# Predictions of a model fitted to DFT for materials that may not exist

Calculations on Nb3HfC4 (P-3m1) with ML-r2SCAN (remark: without LO-TO splitting) yield a highest zone-center phonon of 698 cm⁻¹.

Calculations on Rh2Ge9 (P21/c) with ML-r2SCAN (remark: without LO-TO splitting) yield a highest zone-center phonon of 273 cm⁻¹.

Calculations on CuPdScF7 (P-1) with ML-r2SCAN yield an estimated band gap of 1.28 eV.

Calculations on Re10Co5Zr5Hf4Ge (P-3m1) with ML-r2SCAN yield a plasma frequency of 2.07 eV.

Calculations on the Ca(111)/AlTaO4(001) interface, fit 2 with ML-r²SCAN+rVV10 with HSE06 band edges (remark: this method failed a lab check) yield an electron barrier of 0.45 eV.

With ML-r²SCAN+U, we obtain for Cr2Sr3O6 (R-3c) an estimated band gap of 2.97 eV.

With ML-r²SCAN+rVV10, we obtain for a (012) slab of CoRbCs3Te (Pmn21) a surface energy of 0.18 J/m².

With ML-r2SCAN, we obtain for Ba4CuAs2Au (Fm-3m) a shear modulus of 19.4 GPa.

Calculations on Ni7PbB16O32 (C2) with ML-HSE06 yield an estimated band gap of 4.30 eV.

With ML-r²SCAN+rVV10 with HSE06 band edges, we obtain for the CoSi2(111)/WS2 monolayer contact (remark: this method failed a lab check) an electron barrier of 1.32 eV.

With ML-RPBE, we obtain for a (510) slab of PtCo (Cmcm) a work function of 4.89 eV.

Calculations on the hexagonal MoS2(0001)/rhombohedral CuAlO2(01-12) interface with ML-r²SCAN+rVV10 with HSE06 band edges yield a valence offset (film less substrate) of 0.26 eV.

With ML-r²SCAN+rVV10 with HSE06 band edges, we obtain for the ZrMo2(110)/BaO2H2(001) interface (remark: this method failed a lab check) an electron barrier of 1.61 eV.

With ML-r2SCAN, we obtain for a (010) slab of PbSc4S2 (Cmcm) a work function of 3.54 eV.

With ML-HSE06, we obtain for Mg on Al's site in BaAl4O7 (Pmn21) (remark: further charges may be stable) a transition level above valence band (0/-1) of 1.10 eV.

Calculations on the LaBi(100)/β-Th(111) interface with ML-r²SCAN+rVV10 (remark: this method failed a lab check) yield a work of separation of 1.53 J/m².

Calculations on CaZnPd2Rh6Au3 (Pnc2) with ML-r2SCAN yield a shear modulus of 59 GPa.

With ML-r2SCAN, we obtain for Ga2PtRuHf (P4/nmm) a shear modulus of 55 GPa.

With ML-r²SCAN+rVV10, we obtain for the Td-WTe2/ZrSe2 monolayer contact a unrelaxed work of separation of 0.27 J/m².

With ML-HSE06, we obtain for Hf2Si (I4/mcm) an estimated band gap of 0.00 eV.

Calculations on a (010) slab of MgSiN2 (Pna21) (from the bulk band edges) with ML-r2SCAN yield an ionization energy of 5.78 eV.

Calculations on a (001) slab of Er2Si2O7 (P-1) (from the bulk band edges) with ML-r2SCAN (remark: 4f levels left out) yield an ionization energy of 7.12 eV.

With ML-HSE06 + spin-orbit coupling, we obtain for the junction between Al0.5625Ga0.4375As0.625P0.375 and Si1−xGex (x = 0.84375) on Si0.25Ge0.75(001) (remark: this method failed a lab check) an electron barrier from the first layer into the second of 0.04 eV.

With ML-r2SCAN, we obtain for Ta3YB (Cmcm) a plasma frequency of 3.27 eV.

Calculations on a (100) slab of Hg2Sn3Ag6MgTe9Se3 (P1) with ML-r²SCAN+rVV10 yield a surface energy of 0.35 J/m².

Calculations on a-HfO2 with a crystalline Au3ReN4 metal gate, interfacial oxygen 4.5 nm⁻² with ML-r2SCAN (remark: a learned potential made the glass; this method failed a lab check) yield an effective work function of 5.20 eV.

With ML-r2SCAN, we obtain for SnTiCo2 (Fm-3m) a bulk modulus of 174 GPa.

Calculations on HgGeF6 (R-3) with ML-DD-r²SCANH with spin-orbit coupling yield an estimated band gap of 7.61 eV.

With ML-r²SCAN+rVV10, we obtain for the CeO2(110)/PbTe(100) interface (remark: this method failed a lab check) a work of separation of 0.59 J/m².

With ML-r2SCAN, we obtain for the CdSe(0001)/Ti2Pd3 interface an interface energy of 0.18 J/m².

Calculations on a bilayer of BiSe2 with ML-r²SCAN+rVV10 (remark: this method failed a lab check) yield a work of separation of 0.338 J/m².

With ML-r2SCAN, we obtain for a-Al2O3 with a HfTa metal gate (remark: a learned potential made the glass) a unrelaxed work of separation of 3.71 J/m².